Rough figures, taken from calculations and perturbed at random

{"formula": "zinc-blende GaAs", "case": "substitutional Ga on the As site with an extra H atom between lattice sites as its nearest neighbour", "xc": "approximate HSE06", "ε(+1/0) above the valence band maximum [eV]": 0.06}
{"formula": "wurtzite GaN", "sg": "P63mc", "case": "complex of P substituting for N and a Ga atom at an interstitial site", "xc": "approximate HSE06", "energy of the +3/+1 transition above the valence band top [eV]": 2.4}
{"formula": "3C-SiC", "case": "vacancy of C next to a vacancy of C", "xc": "approximate HSE06", "transition level above valence band (+3/+2) [eV]": 0.46}
{"formula": "β-Ga2O3", "case": "Ca on Ga's site", "xc": "approximate HSE06", "thermodynamic 0/-1 level above the valence band [eV]": 0.36}